Task: estimate the ML-r2SCAN meta-GGA result for the Pd$_6$Au$_5$Ge(105) surface [#71].
Answer: surface energy 1.23 J/m²